One useful number: Tm$_2$Au has an ML-estimated thermal conductivity of 15 W/(m K).